Machine-learning estimates, not calculations

[ML-HSE06] SiGe, ordered as zinc blende (the real alloy is random), Se on the Si sublattice adjacent to one H atom in an interstitial position (remark: shallow levels aren't counted): 0/-1 charge-state transition energy above the VBM = 1.05 eV